Surrogate-model predictions

At the surrogate r2SCAN+rVV10 level, a film of orthorhombic Fe3Al2Si4(010) on hexagonal ruthenium(0001) shows a work of separation of 4.36 J/m².
According to surrogate r2SCAN+rVV10, a film of bcc tantalum(110) on cubic ZrRh3(111) has a work of separation of 5.22 J/m².
At the surrogate r2SCAN+rVV10 level, the interface between Pt3Sn(111) and titanium disilicide (010) (C54 structure) (remark: this method has passed no lab check, and failed one on pairs that react) shows a work of separation of 3.57 J/m².
According to surrogate r2SCAN+rVV10, a film of monoclinic zirconium tritelluride (001) on rhombohedral nickel(II) sulfide (10-11) has a work of separation of 0.43 J/m².
At the surrogate r2SCAN+rVV10 level, Fm-3m K2PtCl6(110) on I-42d AgInSe2(101) shows a work of separation of 0.21 J/m².
According to surrogate r2SCAN+rVV10, Pnma Cr3C2(001) on P63/mmc Pt2Si3(10-10) has a work of separation of 3.39 J/m².
At the surrogate r2SCAN+rVV10 level, a film of bcc sodium(110) on tetragonal Ta3B2(110) shows a work of separation of 1.64 J/m².
According to surrogate r2SCAN+rVV10, Ca(111) on N-ended Ta2N(−12−11) (ε-Fe2N structure) (remark: this method has passed no lab check, and failed one on pairs that react) has a work of separation of 1.99 J/m².
At the surrogate r2SCAN+rVV10 level, Fm-3m ZrN(100) on Pm-3m Cu3Au(111) shows a work of separation of 2.32 J/m².
According to surrogate r2SCAN+rVV10, R-3c Zr3O(0001) on P6/mmm SrAg5(0001) has a work of separation of 2.97 J/m².
At the surrogate r2SCAN+rVV10 level, a film of hexagonal rhenium(0001) on orthorhombic iron monoboride (110) shows a work of separation of 4.64 J/m².
According to surrogate r2SCAN+rVV10, a film of hcp osmium(10-11) on grossite calcium dialuminate (110) (remark: this method failed a lab check: work of separation) has a work of separation of 1.94 J/m².
At the surrogate r2SCAN+rVV10 level, a film of trigonal discandium carbide (01-11) on B2 HoMg(110) shows a work of separation of 2.05 J/m².
According to surrogate r2SCAN+rVV10, Fm-3m PrH2(110) on Pm-3m ScRh3(111) has a work of separation of 2.59 J/m².
According to surrogate r2SCAN+rVV10, the interface between sodium(110) and strontium molybdate (001) (scheelite structure) (remark: this method failed a lab check: a work of adhesion's change between two substrates) has a work of separation of 0.51 J/m².
According to surrogate r2SCAN+rVV10, a film of cubic germanium telluride (111) on cubic hafnium oxide (111) has a work of separation of 0.46 J/m².
According to surrogate r2SCAN+rVV10, a film of antifluorite diiridium phosphide (111) on rhombohedral germanium telluride (11-20) (remark: this method failed a lab check: work of separation) has a work of separation of 1.99 J/m².
According to surrogate r2SCAN+rVV10, a film of orthorhombic Ta5B6(010) on orthorhombic SrCaGe(100) (remark: this method failed a lab check: work of separation) has a work of separation of 1.4 J/m².
According to surrogate r2SCAN+rVV10, a film of hexagonal hafnium(10-11) on β′-NbRu(110) has a work of separation of 4.68 J/m².
According to surrogate r2SCAN+rVV10, the interface between scandium(0001) and Si-terminated pentatungsten trisilicide (110) (W5Si3 structure) (remark: this method has passed no lab check, and failed one on pairs that react) has a work of separation of 3.55 J/m².
According to surrogate r2SCAN+rVV10, a film of tetragonal bismuth oxyselenide (103) on half-Heusler LiAlGe(110) has a work of separation of 1.45 J/m².
According to surrogate r2SCAN+rVV10, a film of cubic LiZn(111) on cubic cesium hexafluorogermanate (111) (remark: this method failed a lab check: work of separation) has a work of separation of 0.45 J/m².
At the surrogate r2SCAN+rVV10 level, I4/mcm W5Si3(110) on P-3m1 ZrSe2(0001) (remark: this method failed a lab check: work of separation) shows a work of separation of 1.08 J/m².
According to surrogate r2SCAN+rVV10, the interface between gallium(010) and ceria(110) (fluorite structure) (remark: this method failed a lab check: a work of adhesion's change between two substrates) has a work of separation of 1.5 J/m².
According to surrogate r2SCAN+rVV10, the interface between nickel monoaluminide (110) and ditantalum boride (101) (CuAl2 structure) (remark: this method has passed no lab check, and failed one on pairs that react) has a work of separation of 3.89 J/m².
According to surrogate r2SCAN+rVV10, a film of tetragonal titanium aluminide (110) on cubic strontium fluoride (110) (remark: this method failed a lab check: work of separation) has a work of separation of 0.7 J/m².
According to surrogate r2SCAN+rVV10, a film of antiperovskite Ti3InN(111) on hexagonal sodium arsenide (10-10) (remark: this method failed a lab check: work of separation) has a work of separation of 1.05 J/m².
According to surrogate r2SCAN+rVV10, a film of fcc palladium(110) on tetragonal Cr5B3(101) has a work of separation of 4.78 J/m².
At the surrogate r2SCAN+rVV10 level, Im-3m Na(100) on R-3m Ba2PCl(10-14) (remark: this method failed a lab check: work of separation) shows a work of separation of 0.36 J/m².
According to surrogate r2SCAN+rVV10, a film of C49 zirconium disilicide (001) on orthorhombic zirconium monosilicide (010) has a work of separation of 2.55 J/m².
At the surrogate r2SCAN+rVV10 level, a film of β-Ta2N(11-2-1) on rhombohedral KNdTe2(10-11) (remark: this method failed a lab check: work of separation) shows a work of separation of 1.07 J/m².
According to surrogate r2SCAN+rVV10, a film of rhombohedral chromium tribromide (0001) on cubic cesium hexafluorogermanate (111) has a work of separation of 0.19 J/m².